Q: What does ML-r2SCAN shifted to the HSE06 gap give for CaGeF6 (No. 149)?
A: The refractive index for 589 nm light polarised normal to the c axis is 1.4.

Q: What does ML-r2SCAN+rVV10 shifted to the HSE06 gap give for AgBr (No. 113)?
A: The refractive index for 589 nm light polarised normal to the c axis is 2.2.

Q: What does ML-r2SCAN shifted to the HSE06 gap give for CsTlRuF6 (No. 119)?
A: The refractive index for 589 nm light polarised normal to the c axis is 1.7.

Task: estimate the ML-r2SCAN+U shifted to the HSE06 gap result for FeNbO2F4 (P3m1).
Answer: refractive index for 589 nm light polarised normal to the c axis 1.8

Task: estimate the ML-r2SCAN+rVV10 shifted to the HSE06 gap result for CsCaIBr2 (No. 99).
Answer: refractive index for 589 nm light polarised normal to the c axis 1.8

Q: What does ML-r2SCAN+rVV10 shifted to the HSE06 gap give for Tl9ScTe6 (No. 87)?
A: The refractive index for 589 nm light polarised normal to the c axis is 5.6.

Task: estimate the ML-r2SCAN+rVV10 shifted to the HSE06 gap result for Sr8As5Br (No. 82).
Answer: refractive index for 589 nm light polarised normal to the c axis 3.3

Task: estimate the ML-r2SCAN shifted to the HSE06 gap with spin–orbit coupling result for K6HgSbTe4I7Cl12 (No. 156).
Answer: refractive index for 589 nm light polarised normal to the c axis 2.7

Task: estimate the ML-r2SCAN+rVV10 shifted to the HSE06 gap result for Na2FCl (No. 123).
Answer: refractive index for 589 nm light polarised normal to the c axis 1.5

Task: estimate the ML-r2SCAN shifted to the HSE06 gap result for Rb2EuZnTcF11 (P312).
Answer: refractive index for 589 nm light polarised normal to the c axis 1.5

Task: estimate the ML-r2SCAN shifted to the HSE06 gap result for RbLaSi(CN2)4 (No. 82).
Answer: refractive index for 589 nm light polarised normal to the c axis 1.8

Q: What does ML-r2SCAN shifted to the HSE06 gap give for KScW2O8 (P-3m1)?
A: The refractive index for 589 nm light polarised normal to the c axis is 1.8.

Q: What does ML-r2SCAN+rVV10 shifted to the HSE06 gap give for Cs2PtBr4 (No. 123)?
A: The refractive index for 589 nm light polarised normal to the c axis is 1.8.

Q: What does ML-r2SCAN shifted to the HSE06 gap with spin–orbit coupling give for YCO3 (R-3m)?
A: The refractive index for 589 nm light polarised normal to the c axis is 1.8.

Q: What does ML-r2SCAN+rVV10 shifted to the HSE06 gap give for Fr3Cd2CaCl9 (No. 164)?
A: The refractive index for 589 nm light polarised normal to the c axis is 1.8.

Q: What does ML-r2SCAN+rVV10 shifted to the HSE06 gap give for Fr2RbBi2Br9 (No. 150)?
A: The refractive index for 589 nm light polarised normal to the c axis is 2.2.

Task: estimate the ML-r2SCAN+U shifted to the HSE06 gap result for Ba4SrMn2MoO12 (No. 160).
Answer: refractive index for 589 nm light polarised normal to the c axis 2.2

Task: estimate the ML-r2SCAN shifted to the HSE06 gap result for La14MoO24 (No. 87).
Answer: refractive index for 589 nm light polarised normal to the c axis 2.1

Task: estimate the ML-r2SCAN shifted to the HSE06 gap with spin–orbit coupling result for CsSbSnCl6 (No. 149).
Answer: refractive index for 589 nm light polarised normal to the c axis 2.0

Q: What does ML-r2SCAN shifted to the HSE06 gap give for Li2GeF6 (P-31m)?
A: The refractive index for 589 nm light polarised normal to the c axis is 1.4.

Task: estimate the ML-r2SCAN+U+rVV10 shifted to the HSE06 gap result for SrCoBr4 (No. 141).
Answer: refractive index for 589 nm light polarised normal to the c axis 1.8

Task: estimate the ML-r2SCAN+U shifted to the HSE06 gap result for hexagonal YFeO3 (No. 194).
Answer: refractive index for 589 nm light polarised normal to the c axis 2.2

Task: estimate the ML-r2SCAN shifted to the HSE06 gap result for LaGeBiO5 (P31).
Answer: refractive index for 589 nm light polarised normal to the c axis 2.1

Q: What does ML-r2SCAN shifted to the HSE06 gap give for TlCa2Al2F11 (I4/mmm)?
A: The refractive index for 589 nm light polarised normal to the c axis is 1.5.